# Predictions of a model fitted to DFT for known or invented materials

compound & symmetry & method & shear wave velocity [km s⁻¹] \\
\hline
Rh6GaP4 & P-6m2 & ML-r²SCAN & 2.54 \\